A machine-learned model estimated all of the following values to approximate the stated functional; they are not calculations or measurements. Some random noise has been added.

The entry for a vacancy with one Ga and one C on neighbouring lattice sites in diamond-cubic Ge (Fd-3m) (remark: all defects neutral) records the ML-HSE06 total binding energy as about 0.92 eV.
Here the pair binding energy for neutral defects (positive = bound) for the Zr(i)-Zr(Si) complex in zinc-blende SiGe (ordered alloy phase) is given by ML-HSE06 as about 1.7 eV.
Method: ML-HSE06; property: interstitial-to-cluster binding energy; structure: the defect in diamond-cubic Ge (Fd-3m) made by adding one Cl atom in an interstitial position to the dopant-decorated vacancy Bi2V (remark: all defects neutral); value: 2.4 eV.
Evaluating the interfacial work of separation for the Cr(110)/Si2N2O(110) junction incorporating 2.0 atoms of N per square nanometre (remark: this method failed its lab check) with ML-r²SCAN+rVV10 gives 2.21 J/m².
The pair binding energy (neutral defects, positive if bound) for the Se_N-Y_Si complex in β-trisilicon tetranitride (P6₃/m, No. 176), according to ML-HSE06, is 6.33 eV.
Evaluating the binding energy E_b (energy cost of separating the pair) for neutral pair from neutral constituents for a Sc–Hf defect pair (Sc_{i}–Hf_{i}) in AlN with ML-HSE06 gives -0.5 eV.
